ML-r2SCAN gives orthorhombic LaNiAl₂ (001) (space group Cmcm) a tensile surface stress τ averaged over in-plane directions of 1.33 N/m.
ML-r2SCAN predicts that monoclinic LiAg₅Al₆Te₁₂ (space group C2) has a cohesive energy of 3.18 eV per atom.
ML-r2SCAN+rVV10 and r2SCAN gives Sr4SbAsO (space group I4mm) a maximum longitudinal piezoelectric voltage coefficient of 77 mV m/N.
ML-r2SCAN predicts that monoclinic SnMo₂O₈ (space group P2/c) has a sub-gap reflectivity R of 0.133.
ML-r2SCAN+rVV10 predicts that tetragonal Be₂SrAlO (space group P4/mmm) has an interband part of Im ε(ω) at a photon energy of 0.5 eV of 6.1.
ML-r2SCAN+U+rVV10 shifted to the HSE06 gap predicts that NiSi2O6 (space group C2/m) has a direct optical absorption onset E_onset at 1 μm⁻¹ of 2.89 eV.
ML-r2SCAN predicts that Ca10Y2MgAl5 (space group P-62m) has an elastic tensor component C33 of 56 GPa.
ML-r2SCAN gives cubic La₂Nd₂O₇ (space group Fd-3m) an interband part of Im ε(ω) at a photon energy of 0.5 eV of 12.5.
ML-r2SCAN predicts that a neutral Pd-site vacancy in tetragonal MnPdBN (space group P4/nmm) (μ_Pd at the Pd-rich limit) has a net moment change of 0.03 Bohr magnetons.
ML-r2SCAN predicts that monoclinic Ba₃Ga₄Ag₃ (space group C2/m) has a cohesive energy of 2.94 eV per atom.
ML-r2SCAN predicts that tetragonal HfPt₅As (space group P4/mmm) has a figure of merit ρλ along the optimal transport axis of 21.2 ×10⁻¹⁶ Ω m².
ML-r2SCAN predicts that rhombohedral PtCu (space group R-3m) has a plasmonic quality factor −ε1/ε2 at 633 nm of 0.62.
ML-HSE06 predicts that rhombohedral Cs₂Ga₃Au₃Se₃S₆ (space group R3) has a linear birefringence of 0.159.
ML-r2SCAN and HSE06 gives Y3BeAlS7 (space group P63) a hydrostatic d coefficient magnitude of 5.93 pC/N.
ML-r2SCAN gives hexagonal Mg₂Pt₁₂P₇ (space group P-6) a cohesive energy of 5.03 eV per atom.
ML-r2SCAN predicts that monoclinic CuSiGa (space group P2₁/c) has a solar absorptance αs (opaque) of 38.8 %.